{"compound": "ErPdCu", "space_group": "C2/m", "method": "ML-r2SCAN", "light transmittance τv of a 10 nm layer [%]": 31.0}
{"compound": "Pt₃S₂Sc₂", "space_group": "R3̄m, rhombohedral", "method": "ML-r2SCAN", "light transmittance τv of a 10 nm layer [%]": 34.4}
{"compound": "Au₂CaSn", "space_group": "Cmcm, orthorhombic", "method": "ML-r2SCAN", "light transmittance τv of a 10 nm layer [%]": 25.6}
{"compound": "BiCo₄Ga₅Ir₂", "space_group": "Immm, orthorhombic", "method": "ML-r2SCAN", "light transmittance τv of a 10 nm layer [%]": 23.7}
{"compound": "Co₂Ga₂La₂Mg", "space_group": "R3̄m, rhombohedral", "method": "ML-r2SCAN", "light transmittance τv of a 10 nm layer [%]": 22.8}
{"compound": "FeGa₂Ge", "space_group": "P2₁/c, monoclinic", "method": "ML-r2SCAN", "light transmittance τv of a 10 nm layer [%]": 14.2}
{"compound": "Ba₂Mg₂Sb₄Y", "space_group": "C2/m, monoclinic", "method": "ML-r2SCAN+rVV10", "light transmittance τv of a 10 nm layer [%]": 39.3}
{"compound": "ScSi₂Y₂", "space_group": "P4/mbm, tetragonal", "method": "ML-r2SCAN", "light transmittance τv of a 10 nm layer [%]": 27.2}